Calculated results with some random noise added

- wurtzite AlN, complex of Ca at a site normally held by Al and Mg substituting for Al at nearest-neighbour separation: approximate HSE06 binding energy (positive if they attract) (Ca_Al(-1) + Mg_Al(-1) → Ca_Al–Mg_Al(-2)) -0.44 eV
- wurtzite GaN, W_i^+3, unpaired electrons: 1: approximate r2SCAN migration barrier (within the (0 0 1) plane) 1.6 eV
- quartz (SiO2) (P3221), single Mg atom replacing Si and an interstitial Cu atom on neighbouring sites: approximate HSE06 (remark: Mg_Si–Cu_i(+1) can rearrange into a lower defect; Mg_Si–Cu_i can rearrange into a lower defect) transition level for +2/+1 relative to the VBM 0.07 eV
- C (Fd-3m), P_C-V_C pair: approximate HSE06 energy gain upon P_C(+1) + v_C(0) → P_C–v_C(+1) 3.64 eV
- baddeleyite (ZrO2), Ge_Zr-O_i complex: approximate HSE06 binding energy (positive if they attract) (Ge_Zr(0) + O_i(-2) → Ge_Zr–O_i(-2)) -0.16 eV
- GeO2, -1 state of interstitial Cl, α-quartz: approximate r2SCAN kinetic barrier to long-range diffusion (along [0 0 1]) 0.25 eV
- bulk 2H-MoS2, substitutional Ti on the Mo sublattice paired with the Mo vacancy: approximate HSE06 distance of the -1/-2 level below the conduction band 1 eV
- hafnon (HfSiO4), Al_Si-H_i complex: approximate HSE06 binding energy of the pair in charge state 0 0.73 eV
- germanium, complex of In on the Ge site and a missing Ge atom: approximate HSE06 thermodynamic -1/-2 level above the valence band 0.72 eV
- zinc-blende AlAs, empty Al lattice site as a nearest neighbour of one Be atom in place of a host Al atom: approximate HSE06 (remark: Be_Al–v_Al can rearrange into a lower defect; v_Al can rearrange into a lower defect) energy lowering upon pairing, Be_Al(-1) + v_Al(-2) → Be_Al–v_Al(-3) -0.89 eV
- cubic Y2O3 (Ia-3), first-neighbour pair formed by a vacancy on the Y sublattice and Ge substituting for Y: approximate HSE06 (remark: the host may rearrange around Ge_Y–v_Y(+1)) +1/-2 transition level relative to the CBM (downward) 3.39 eV
- bixbyite In2O3, Si replacing an In atom next to Zn replacing an In atom: approximate HSE06 (remark: the host may rearrange around Si_In–Zn_In(+2)) transition level for +2/+1 relative to the VBM 0.3 eV
- TaC (Fm-3m), Cr migration by the vacancy mechanism, rock-salt, on Ta's site, paired with a vacancy of Ta: approximate r2SCAN (remark: The lowest form has the vacancy as far from the guest as the definition allows, so they may repel, and be kept together only by the definition) kinetic barrier to long-range diffusion (in all three dimensions) 4.68 eV
- monoclinic HfO2, complex of a Sr_Hf substitution and an oxygen vacancy: approximate HSE06 energy gain upon Sr_Hf(-2) + v_O(0) → Sr_Hf–v_O(-2) 0.47 eV
- zinc-blende SiGe (F-43m), P on the Ge sublattice as a nearest neighbour of the Ge monovacancy, an ordered alloy: approximate HSE06 (remark: P_Ge–v_Ge(0) can rearrange into a lower defect; P_Ge–v_Ge can rearrange into a lower defect; v_Ge(-1) can rearrange into a lower defect) defect-pair binding energy for P_Ge(+1) + v_Ge(-1) → P_Ge–v_Ge(0) 0.69 eV
- cubic Sc2O3, substitutional F on the O sublattice next to a V_Sc vacancy: approximate HSE06 binding energy evaluated at the conduction band's bottom 0.21 eV
- zinc-blende CdTe, vacancy of Te next to interstitial H: approximate HSE06 binding energy for E_F pinned at the valence band's top -0.88 eV
- InGaZnO4 (P2/m), interstitial K diffusion, ordered crystalline, charge +1: approximate r2SCAN (remark: r2SCAN's barrier changed by -0.36 eV from the smaller supercell to the larger, so it may not be converged in the cell's size; In r2SCAN a form with the displaced host atom further from the guest, or the host further rearranged, lies up to 0.2 eV below the lowest compact form) migration enthalpy (along [0 1 0]) 1.15 eV
- CuAu-type InGaAs2, nearest-neighbour configuration of the Zn-on-Ga substitution and a vacancy left by a missing Ga atom, an ordered alloy: approximate HSE06 (remark: Zn_Ga–v_Ga(-1) can rearrange into a lower defect; Zn_Ga–v_Ga(-2) is lower with its parts further apart; the host may rearrange around Zn_Ga–v_Ga(-2); Zn_Ga–v_Ga can rearrange into a lower defect) thermodynamic charge transition level (-1/-2) from the valence band 0.32 eV
- ZrSiO4 (I41/amd), Zr monovacancy in the first coordination shell of an interstitial H atom: approximate HSE06 -1/-3 thermodynamic level (from VBM) 1.91 eV
- LaAlO3 (R-3c), diffusing Si interstitials in charge state 0, rhombohedral: approximate HSE06 (remark: r2SCAN's barrier changed by -0.34 eV from the smaller supercell to the larger, so it may not be converged in the cell's size) migration energy (in all three dimensions) 1.02 eV
- Si2N2O (Cmc21), first-neighbour pair formed by substitutional Al on the Si site and Al on the Si sublattice: approximate HSE06 thermodynamic +1/0 level above the valence band 0.01 eV
- HfZrO4 (Pc), substitutional Al on the Zr site as a nearest neighbour of Ta on the Hf sublattice, an ordered alloy: approximate HSE06 binding energy for all-neutral constituents 4.04 eV
- 4H-SiC, complex of substitutional aluminum on the silicon sublattice and substitutional chlorine on the carbon sublattice: approximate HSE06 transition level above valence band (+2/+1) 2.43 eV